Surrogate-model predictions

hexagonal CaIn<sub>2</sub>P<sub>2</sub>(0001)/rhombohedral NaLuS<sub>2</sub>(0001) interface
functional: surrogate r2SCAN+rVV10
separation work: 0.47 J/m^2

monoclinic LuTaO<sub>4</sub>(010)/rhombohedral SmSI(0001) interface
functional: surrogate r2SCAN+rVV10
separation work: 0.22 J/m^2

cubic NaF(100)/tetragonal CdGeAs<sub>2</sub>(110) interface
functional: surrogate r2SCAN+rVV10
separation work: 0.22 J/m^2

Al3Sc(111) on W5Si3(101) (W5Si3 structure)
functional: surrogate r2SCAN+rVV10
remark: this method has passed no lab check, and failed one on pairs that react
ideal work of separation (W<sub>sep</sub>): 3.36 J/m^2

CuPd(110) on LaAlO3(11−20) (rhombohedral perovskite structure)
functional: surrogate r2SCAN+rVV10
remark: this method failed a lab check: a work of adhesion's change between two substrates
ideal work of separation (W<sub>sep</sub>): 1.41 J/m^2

AgMg(110)/MgF<sub>2</sub>(101)
functional: surrogate r2SCAN+rVV10
remark: this method failed a lab check: a work of adhesion's change between two substrates
ideal work of separation (W<sub>sep</sub>): 0.78 J/m^2

hexagonal Co(0001)/tetragonal BaNb<sub>4</sub>O<sub>6</sub>(001) interface
functional: surrogate r2SCAN+rVV10
separation work: 1.76 J/m^2

fcc Cu(111)/orthorhombic ScAlN<sub>2</sub>(110) [wurtzite (10-10)] interface
functional: surrogate r2SCAN+rVV10
remark: this method failed a lab check: work of separation
separation work: 1.86 J/m^2